These calculated values have been blurred a little, so none is exact

We ran approximate r2SCAN on Mo hopping via vacancies in ZrN (space group Fm-3m) (rock-salt, on Zr's site, paired with a vacancy of Zr) (remark: The lowest form has the vacancy as far from the guest as the definition allows, so they may repel, and be kept together only by the definition) and found that its kinetic barrier to long-range diffusion (in all three dimensions) is 3.97 eV.
When Cl(i) in charge state +1 in InP (space group F-43m) (zinc-blende) is calculated with approximate HSE06, the rate-limiting migration barrier (in all three dimensions) is 1.14 eV.
We ran approximate HSE06 on migration of interstitial Zr in TiO2 (space group I41/amd) (anatase, charge +4) and found that its kinetic barrier to long-range diffusion (in all three dimensions) is 2.15 eV.
When the Br interstitial with charge +1 in orthorhombic YF3 is calculated with approximate HSE06, the hopping barrier for long-range diffusion (along [0 1 0]) is 0.48 eV.